* Co5YZr4 in P4/mmm, No. 123: ML-DFT (r2SCAN) estimated bandgap energy 0.00 eV